Machine-learning estimates, not calculations

When I4/mmm Mn2Au(110) on a P6_3mc CdS(0001)B substrate is calculated with ML-r2SCAN+rVV10 (remark: this method failed a lab check: work of separation), the work of separation is 1.5 J/m². When P2_1/m Bi2In4S9(100) on a Pm-3m SrTiO3(100) substrate is calculated with ML-r2SCAN+rVV10, the work of separation is 0.5 J/m².